indium monoselenide monolayer/nickel disilicide (111) by ML-r2SCAN+rVV10 -> unrelaxed work of separation 0.30 J/m²
monolayer GaS on Ru(0001) by ML-r2SCAN+rVV10 -> unrelaxed work of separation 1.23 J/m²
tin diselenide monolayer/tantalum nitride (110) by ML-r2SCAN+rVV10 -> unrelaxed work of separation 5.54 J/m²
palladium disulfide monolayer/zinc (10-10) by ML-r2SCAN+rVV10 -> unrelaxed work of separation 0.44 J/m²
monolayer BiOI on TiTe2 by ML-r2SCAN+rVV10 -> unrelaxed work of separation 0.22 J/m²
phosphorene monolayer/purple plague (111) by ML-r2SCAN+rVV10 -> unrelaxed work of separation 1.03 J/m²
monolayer MoS2 on Ta(110) by ML-r2SCAN+rVV10 -> unrelaxed work of separation 2.43 J/m²
WSSe monolayer (S side down)/thallium (10-10) by ML-r2SCAN+rVV10 -> unrelaxed work of separation 0.41 J/m²
arsenene monolayer/nickel disilicide (111) by ML-r2SCAN+rVV10 -> unrelaxed work of separation 0.73 J/m²
platinum ditelluride monolayer/platinum (111) by ML-r2SCAN+rVV10 -> unrelaxed work of separation 1.79 J/m²
tin monosulfide monolayer/nickel monoaluminide (110) by ML-r2SCAN+rVV10 -> unrelaxed work of separation 1.08 J/m²
MoSSe monolayer (Se side down)/scandium (0001) by ML-r2SCAN+rVV10 -> unrelaxed work of separation 1.97 J/m²